Machine-learning estimates, not calculations

InP, complex of hydrogen in an interstitial position and indium-site germanium; surrogate HSE06 hybrid DFT (remark: shallow levels aren't counted); trap level E_t − E_v (2+/0): 0.75 eV
cuprite Cu2O, complex of an oxygen vacancy and copper-site hafnium; surrogate HSE06 hybrid DFT (remark: shallow levels aren't counted); trap level E_t − E_v (0/-): 1.89 eV
HfO2 (space group Pca21), Mg on Hf's site next to Na on Hf's site; surrogate HSE06 hybrid DFT (remark: shallow levels aren't counted); trap level E_t − E_v (0/-): 1 eV
InGaZnO4 (space group P2/m), complex of oxygen-site arsenic and gallium-site silver, ordered alloy structure; surrogate HSE06 hybrid DFT (remark: shallow levels aren't counted); trap level E_t − E_v (3+/+): 1.37 eV